Source of all values: a machine-learned model estimating the named method's output, not calculations or measurements. Some random noise has been added.

Here the segregation energy (energy change on moving the dopant from inside the semiconductor to its most stable interface site) for one Zn atom in an interstitial position sitting between the Mo3P (relaxed from COD 4333614) film and the Si(111) surface (remark: an idealized interface) is given by surrogate r2SCAN as about -1.8 eV.
With the surrogate r2SCAN functional, the energy of segregation (dopant at the optimal interface site minus dopant in the semiconductor) for a substitutional Al atom at the interface of Si(001) with an overlayer of amorphous AlO1.29N0.14 (remark: an idealized interface; a learned potential made the glass) works out to about -1.1 eV.
Question: For the Ti interstitial at the interface that Ge(001) forms with GdSi (remark: an idealized interface), what is the segregation energy per dopant atom in surrogate r2SCAN? Answer: -3.1 eV.
Surrogate r2SCAN | the Ta3Sn (relaxed from COD 4123983)/Si(110) heterointerface hosting substitutional Ga on the Si site (remark: an idealized interface) | segregation energy (minimum dopant energy over interface sites minus its energy within the semiconductor) | about -0.9 eV
With the surrogate r2SCAN functional, the interface segregation energy for one Fe atom in an interstitial position where amorphous Ta0.6Si0.4O2.3 meets Si(001) (remark: an idealized interface; a learned potential made the glass) works out to -0.3 eV.
According to surrogate r2SCAN, the best-site segregation energy for interstitial Ta in the interfacial region of IrSi/SiGe(001) (remark: an idealized interface) equals -2.4 eV.
Within surrogate r2SCAN, the segregation energy (best interface site versus semiconductor bulk, negative values favour pile-up) for an interstitial Cl atom at the plane of contact between Au and Ge(110) (remark: an idealized interface) comes to about -2.8 eV.
For reference, the surrogate r2SCAN dopant segregation energy (positive if the dopant prefers the semiconductor interior to every interface site) for a single Pt interstitial at the interface between amorphous Sc0.6La0.4O1.5 and Si(001) (remark: an idealized interface; a learned potential made the glass) is -0.3 eV.
Turning to a single Mg atom replacing Si at the buried interface of amorphous Hf0.6Mg0.4O1.6-covered Si(001) (remark: an idealized interface; a learned potential made the glass), the surrogate r2SCAN segregation energy (negative when the best interface site is more stable than a site inside the semiconductor) amounts to -2.24 eV.
This section concerns substitutional As on the Si site at the interface of Si(110) with an overlayer of WGe2 (MoSi2 type) (remark: an idealized interface), whose energy of segregation (dopant at the optimal interface site minus dopant in the semiconductor) in surrogate r2SCAN is about -1.07 eV.
Our surrogate r2SCAN estimate of the solute segregation energy (energy with the dopant at its preferred interface site less that with it in the semiconductor) for Sn on the Si sublattice in the interfacial region of TiSi2/SiGe(110) (remark: an idealized interface) is -0.2 eV.
Entry for the W interstitial at the boundary between Si(001) and a film of Sb (remark: an idealized interface): surrogate r2SCAN dopant segregation energy (best interface site relative to the semiconductor interior, negative if the interface is preferred) = about -0.6 eV.
In this work, the interface segregation energy (lowest-energy interface site minus semiconductor bulk site) for the K (bcc)/Si(001) interface with the Mn_i defect (remark: an idealized interface) at the surrogate r2SCAN level is -1.4 eV.
